Estimates, from a fitted model

For each compound: ML-estimated formation enthalpy [eV atom⁻¹]; ML-estimated compression modulus [GPa]; ML-estimated total thermal conductivity [W/(m K)]; ML-estimated hardness [GPa]; ML-estimated melting point [K]
Ni3O: -0.45, 184, 24.2, 4.4, 1400
ReCl4BrO4: -0.73, 9.8, 1.27, 1.0, 320
SZn4: -0.27, 58, 9.0, 1.8, 850
BrO6PdV: -0.9, 30.4, 2.75, 3.3, 720
Pr4CrPbS2O8: -2.9, 103, 1.28, 5.5, 1800
Sc2O2Te: -3.1, 92, 4.98, 5.9, 2000
CaFeSnO4F: -2.4, 118, 4.35, 5.8, 1700
Ag3LiSe2: -0.44, 50, 0.406, 0.56, 1100
Pr2Si3Er: -0.8, 82, 12.2, 4.8, 1900
AlCl2: -1.6, 10.1, 2.55, 1.0, 450
Hf15In35Co50: -0.27, 152, 21.7, 6.8, 1500
Ba2SiFe5H5O14: -2.0, 93, 2.66, 5.3, 1200
CoH2IO5: -0.8, 40.5, 1.47, 2.8, 740
rubidium hexafluorostannate (Rb2SnF6): -3.0, 23.5, 2.34, 1.0, 980
Er2TaO2: -2.4, 148, 10.5, 7.5, 2300
ZrN0.532O0.028: -1.5, 172, 16.2, 11, 2500
InGe13: 0.03, 68, 12.4, 5.4, 770
Pd76Ni24: -0.04, 186, 82, 1.4, 1600
TaYb3LiCO9: -3.1, 128, 2.72, 8, 1900
Ni0.89As0.11 (Fm-3m): -0.13, 184, 28.2, 3.4, 1500
CuC: 0.48, 105, 20.2, 7.5, 1200
CaNaN: -0.53, 66, 4.65, 4.0, 1200
BiAgCs2F6 (Fm-3m, cubic): -2.4, 43.9, 0.56, 1.7, 950
CoSiSe3: -0.50, 38.0, 3.82, 3.0, 1100